Crystal & Space group & Method & Remark & Result \\
\hline
ML ZrS$_{3}$ in contact with Nb$_{2}$CS$_{2}$ & - & ML-r2SCAN+rVV10 with HSE06 band edges & this method failed a lab check & n-SBH 1.0 eV \\
Im$\bar{3}$m Cs(110)/F$\bar{4}$3m ZnSe(110) & - & ML-r2SCAN+rVV10 & this method failed a lab check & work per unit area to separate the interface into two free surfaces 0.6 J/m² \\
bilayer YOCl & - & ML-r2SCAN+rVV10 & this method failed a lab check & energy per unit area required to separate the layers 0.27 J/m² \\
P6$_{3}$/mmc NiSb(10$\bar{1}$0)/Fm$\bar{3}$m LaMg$_{3}$(110), coincidence cell 4 & - & ML-r2SCAN+rVV10 & this method failed a lab check & work per unit area to separate the interface into two free surfaces 1.9 J/m² \\
orthorhombic KHg(CN)$_{2}$I & Cmcm & ML-r2SCAN+rVV10 & without LO-TO splitting & highest Γ-point phonon frequency 2349 1/cm \\
TaZn5Os3Au4 & I4/mmm & ML-r²SCAN & - & plasma frequency ω$_{p}$ 4.4 eV \\
rhombohedral La$_{4}$YCoC$_{2}$(0001) & R$\bar{3}$m & ML-RPBE & - & ΔE_O (RPBE) -2.6 eV \\
cubic NiBiSe & P2$_{1}$3 & ML-r²SCAN & without LO-TO splitting & highest Γ-point phonon frequency 201 1/cm \\
monoclinic Rb$_{2}$SrAs$_{2}$O$_{7}$ & C2/c & ML-r²SCAN & - & ε$_{s}$ 8 \\
monoclinic AgSn$_{2}$Sb$_{3}$(010) & Cc & an ML model of the study of adsorption in HSE06 (starting from r2SCAN+rVV10's structures) & - & ΔE$_{ads}$(COOH) at the HSE06 level -0.4 eV \\
bilayer CdInI4 & - & ML-r2SCAN+rVV10 & this method failed a lab check & energy per unit area required to separate the layers 0.19 J/m² \\
triclinic Sb$_{4}$O$_{4}$(SO$_{4}$)(OH)$_{2}$ & P1 & ML-r²SCAN & - & estimated bandgap energy 3.9 eV \\